crystal  symmetry  method  estimated band gap [eV]
ZrCa2  No. 98  ML-HSE06  0.00
SrAuO2  No. 15  ML-HSE06  2.56
Sn2Te3  No. 2  ML-HSE06  0.31
Mg3IrO6  No. 14  ML-HSE06  1.71
Zn3AlAs3  No. 3  ML-HSE06  0.95
KAs3O6  No. 2  ML-HSEsol  5.12
Sc2GaNi  No. 11  ML-HSE06  0.00
Ba6AuP3  No. 11  ML-HSE06  0.00
In2W3O12  No. 14  ML-HSE06  5.48
C5H11NNiO7S  No. 4  ML-HSE06  5.13
AgGaGeS3  Imm2  ML-HSE06  1.56
K2LiBr3  No. 71  ML-HSE06  5.56
Cs3AlS3  No. 14  ML-HSE06  3.98
ordered K1.5Na1.5Ga3SnCl16  No. 2  ML-HSE06  4.03
B3S3F3  No. 176  ML-HSE06  4.88
NbAl4BiSb2O16  No. 2  ML-HSE06  2.72